Machine-learning estimates, not calculations

Within ML-estimated r2SCAN, Ag_Ge–V_Ge pair [-2] in Ge (diamond-cubic) is found to have a hopping barrier for long-range diffusion of 1.05 eV. Within estimated HSE06, the nearest-neighbour configuration of one In atom in place of a host Ga atom and one La atom in place of a host Ga atom in monoclinic Ga2O3 is found to have a E_B (neutral) of -0.01 eV. Mn_int^0 in Sc2O3 (Ia-3) (bixbyite) was studied in ML-estimated HSE06, where its migration barrier equals 0.76 eV. In on the Sn sublattice and one W atom in place of a host Sn atom on neighbouring sites in rutile SnO2 (P42/mnm) was studied in estimated HSE06 (remark: shallow levels aren't counted), where its transition level above valence band (+1/0) equals 2.71 eV. The Li interstitial next to the Ba_Al substitutional defect in theta-Al2O3 (C2/m) was studied in surrogate HSE06 (remark: shallow levels aren't counted), where its transition level above valence band (+1/0) equals 1.17 eV. The +1 state of I atom at an interstitial site in GaP (zinc-blende) was studied in ML-predicted r2SCAN, where its migration barrier equals 1.25 eV. Interstitially diffusing Mn carrying total charge +2 in zinc-blende CdTe was studied in ML-predicted r2SCAN, where its migration barrier equals 0.67 eV. Within ML-estimated HSE06, one Ga atom in place of a host Al atom as a nearest neighbour of one F atom in place of a host As atom in cubic AlAs (remark: shallow levels aren't counted) is found to have a 0/-2 level, VBM-referenced of 1.89 eV. Within surrogate HSE06, Al substituting for Ti adjacent to a single Zn atom replacing Ti in anatase TiO2 is found to have a binding energy evaluated at the host's own trapped hole's level of 0.66 eV. Within ML-HSE06, a nearest-neighbor pair of an extra, interstitial Fe atom and a F atom at an interstitial site in monoclinic HfO2 (remark: shallow levels aren't counted) is found to have a +2/+1 level, VBM-referenced of 2.05 eV. Within estimated HSE06, Sr on Y moving with a neighbouring V_Y, q = -4 in YOF (R-3m) (rhombohedral) is found to have a migration barrier of 2.96 eV. Within ML-HSE06, the first-neighbour pair formed by a single Se atom replacing O and substitutional Se on the O site in monoclinic ZrO2 (remark: shallow levels aren't counted) is found to have a 0/-1 thermodynamic level (from VBM) of 5.09 eV. Within ML-estimated HSE06, a complex of a calcium atom occupying a tungsten site and a vacancy on the selenium site in 2H-WSe2 (P63/mmc) is found to have an energy released by the reaction Ca_W(-3) + v_Se(0) → Ca_W–v_Se(-3) of 0.77 eV. Interstitial Cu next to interstitial O in alpha-quartz SiO2 (P3221) was studied in surrogate HSE06 (remark: shallow levels aren't counted), where its transition level above valence band (+1/0) equals 2.85 eV. A complex of a Ge atom occupying a Si site and P in place of one Si atom in hafnon, HfSiO4 was studied in surrogate HSE06, where its binding energy (positive if they attract) (Fermi level at mid-gap) equals -0.06 eV. Within surrogate HSE06, the Li-on-Si substitution immediately neighbouring the Fe_i defect in sinoite (Si2N2O) (remark: shallow levels aren't counted) is found to have a CBM-referenced depth of ε(0/-1) of 4.72 eV.